a-Al2O3 with a SiAu overlayer, with 2 O/nm² at the interface / ML-r2SCAN (remark: a learned potential made the glass) / unrelaxed work of separation 2.0 J/m²